Machine-learning estimates, not calculations

At the surrogate DFT-HSE06 level, the Ca_Al–Fe_Al center in alpha-aluminum(III) oxide shows an E_b (energy released on pairing) for neutral defects of 1.01 eV.

At the ML-estimated DFT-HSE06 level, a pair made of sodium at the aluminum position and the vanadium interstitial in aluminium nitride shows an E_b (energy released on pairing) for Na_Al^{2-} + vanadium_i^{+} -> (Na_Al-vanadium_i)^{-} of 1.77 eV.

At the ML-predicted DFT-HSE06 level, Te on C's site next to Ti on Si's site in 4H-SiC (P63mc) shows an E_b (energy released on pairing) for Te_C^{0} + Ti_Si^{-} -> (Te_C-Ti_Si)^{-} of 1.14 eV.

At the ML-predicted DFT-r2SCAN level, Te migration by the interstitial mechanism in InP (F-43m) (zinc-blende, charge -2) shows a migration barrier of 1.06 eV.

At the ML-DFT-HSE06 level, a vacancy of Be next to interstitial Fe in wurtzite BeO (P63mc) shows an E_b (energy released on pairing) for v_Be^{0} + Fe_i^{3+} -> (v_Be-Fe_i)^{3+} of 2.8 eV.

At the surrogate DFT-HSE06 level, the Si_Hf–Hf_i center in monoclinic hafnium(IV) oxide (P2_1/c) shows an E_b (energy released on pairing) for Si_Hf^{0} + Hf_i^{+} -> (Si_Hf-Hf_i)^{+} of 2.54 eV.

At the surrogate DFT-HSE06 level, Mo on Ga's site next to S on N's site in wurtzite GaN (P63mc) shows an E_b (energy released on pairing) for neutral defects of 0.51 eV.

According to ML-DFT-r2SCAN, interstitial boron (B_i) diffusion in indium gallium zinc oxide (P2/m) (ordered crystalline, 1- charge state) has a migration barrier of 1.46 eV.